According to ML-HSE06, an Ag monovacancy (V_Ag) in ordered AgIn0.5Ga0.5Te2 (space group I-4) (remark: further charges may be stable) has a (0/-1) acceptor level below the conduction band of 1.12 eV.

According to ML-r2SCAN with HSE06 band edges, a N dopant on a S site (N_S) in NbAgS3 (space group P3_1) (remark: further charges may be stable) has a (0/-1) acceptor level below the conduction band of 0.92 eV.

According to ML-HSE06, a Ca dopant on an Al site (Ca_Al) in aluminium antimonide (AlSb) (space group P6_3mc) (remark: further charges may be stable) has a (0/-1) acceptor level below the conduction band of 1.62 eV.

According to ML-r2SCAN+rVV10 with HSE06 band edges, Sn on In's site in HgIn4As4Te (space group I4mm) (remark: further charges may be stable) has a (0/-1) acceptor level below the conduction band of 0.01 eV.

At the ML-HSE06 level, Cs vacancy in Cs2HgGeS4 (space group Pmn21) (remark: further charges may be stable) shows a (0/-1) acceptor level below the conduction band of 2.16 eV.

At the ML-HSE06 level, a C dopant on a N site (C_N) in PtN2I2 (space group C2/m) (remark: further charges may be stable) shows a (0/-1) acceptor level below the conduction band of 0.56 eV.

According to ML-r2SCAN with HSE06 band edges, V on Ga's site in Ag2GaFeSe4 (space group I-4) (remark: further charges may be stable) has a (0/-1) acceptor level below the conduction band of 0.31 eV.

According to ML-DD-RSH-CAM, antisite N on the Ca sublattice (N_Ca) in Ca2SbN3 (space group C2/m) (remark: further charges may be stable) has a (0/-1) acceptor level below the conduction band of 1.22 eV.